Learned estimates of DFT results (not calculations):

Calculations on Cs9Hg12H2Au (space group #164) with ML-r2SCAN+rVV10, from the Fermi surface yield an average unscreened plasma frequency of 1.51 eV.